Estimated by a model fitted to DFT

Task: estimate the ML-predicted r2SCAN result for interstitial Lu atoms with charge +1 in rutile GeO2.
Answer: long-range migration barrier 1.41 eV

Q: What does surrogate r2SCAN give for interstitial N, q = -1 in ZnO (wurtzite)?
A: The migration barrier is 1.54 eV.

Q: What does ML-estimated r2SCAN give for Mo migration by the interstitial mechanism in AlN in P63mc (wurtzite, charge 0)?
A: The kinetic barrier to long-range diffusion is 2.34 eV.

Q: What does ML-estimated r2SCAN give for migration of interstitial Ge in TiO2 in P42/mnm (rutile, charge +2)?
A: The diffusion barrier is 0.91 eV.

Task: estimate the surrogate r2SCAN result for interstitially diffusing Ag in charge state -1 in HfO2 in Pca21 (polar orthorhombic).
Answer: migration barrier 1.21 eV

Q: What does ML-HSE06 give for Cr(i)^+1 in Ga2O3 in C2/m (β-phase)?
A: The energy barrier for diffusion (excluding formation) is 0.34 eV.

Task: estimate the surrogate r2SCAN result for the Ti interstitial, q = +1 in In0.5Ga0.5As, with In and Ga in alternate (001) planes (the real alloy is mostly random).
Answer: migration barrier 0.94 eV

Task: estimate the surrogate r2SCAN result for Pt_Rh–V_Rh pair in fcc Rh.
Answer: energy barrier for diffusion (excluding formation) 1.9 eV